Within ML-r2SCAN+U, CrSn(BO3)2 (P-1) is found to have an estimated band-gap energy of 1.39 eV.
Ce2Zn2Ni2PdI (P31m) was studied in ML-r2SCAN meta-GGA, where its estimated band-gap energy equals 0.00 eV.
Within ML-r2SCAN meta-GGA, Li2Cd6Br9Cl13 (C2) is found to have an estimated band-gap energy of 1.41 eV.
ZnIn2SiN4 (I-42m) was studied in ML-r2SCAN meta-GGA, where its estimated band-gap energy equals 1.23 eV.
AlZn5Ga3AgAu6 (R32) was studied in ML-r2SCAN meta-GGA, where its estimated band-gap energy equals 0.00 eV.
La4AgTe2Se (P2/m) was studied in ML-r2SCAN+rVV10, where its estimated band-gap energy equals 0.00 eV.
Ni4P (R-3m) was studied in ML-r2SCAN meta-GGA, where its estimated band-gap energy equals 0.00 eV.
YNi2Ge (R-3m) was studied in ML-r2SCAN meta-GGA, where its estimated band-gap energy equals 0.00 eV.